Calculated results with some random noise added

approximate HSE06 predicts that P substituting for Si beside B in place of one Si atom in β-Si3N4 has a binding energy (positive if they attract) (between neutral defects) of 5.37 eV.